Every entry in this file is a machine-learned estimate of what the listed functional would return, not a calculated or measured result. Some random noise has been added.

Property: segregation energy per dopant atom; system: a single tellurium atom replacing Ge at the interface between Os and Ge(001) (remark: an idealized interface); surrogate r²SCAN value: -2.0 eV.
Within surrogate r²SCAN, the segregation energy (final minus initial energy as the dopant leaves the semiconductor interior for the best interface site) for Hf₂Cu on SiGe(110) with the Pt_i defect at the interface (remark: an idealized interface) comes to -2.64 eV.
Note that the surrogate r²SCAN interfacial segregation energy (energy at the preferred interface site, taking the semiconductor interior as zero) for interstitial manganese in the interfacial region of Cr/Si(111) (remark: an idealized interface) is -3.0 eV.
Within the surrogate r²SCAN approximation, the interfacial dopant segregation energy for an interface between a-TiZrO₄ and Ge(001) containing one titanium atom in an interstitial position (remark: an idealized interface; a learned potential made the glass) takes the value -4.5 eV.
Surrogate r²SCAN segregation energy per atom (most stable interface position minus a position inside the semiconductor) for silver at an interstitial site at the SiGe(001) face beneath a layer of a-HfO₁.₂₂N₀.₅₂ (remark: an idealized interface; a learned potential made the glass): -1.4 eV.
For the bulk-to-interface transfer energy (dopant energy at the best interface site minus that in the semiconductor) of a single tantalum interstitial at the plane of contact between NbB and Si(001) (remark: an idealized interface), surrogate r²SCAN yields -2.9 eV.
The surrogate r²SCAN data give the interface segregation energy for an interface between TaMoN and Si(001) containing germanium occupying one Si site (remark: an idealized interface) as 0.0 eV.
Estimated bulk-to-interface segregation energy for an interstitial palladium atom in the interfacial region of Mo₃Ge (A15)/Si(001) (remark: an idealized interface) (surrogate r²SCAN): -1.78 eV.
Question: For scandium at an interstitial site at the interface of BeAu on Si(111) (remark: an idealized interface), what is the segregation energy in surrogate r²SCAN? Answer: about -1.5 eV.
The solute segregation energy (energy with the dopant at its preferred interface site less that with it in the semiconductor) that surrogate r²SCAN assigns to one ruthenium atom in an interstitial position at the Hf₃Si₂/Si(001) interface (remark: an idealized interface) is -2.5 eV.
We consider one beryllium atom in place of a host Si atom at the interface of Nb₂Se₃ (relaxed from COD 2107255) on Si(110) (remark: an idealized interface), for which the surrogate r²SCAN segregation energy (energy change on moving the dopant from inside the semiconductor to its most stable interface site) is about -1.9 eV.
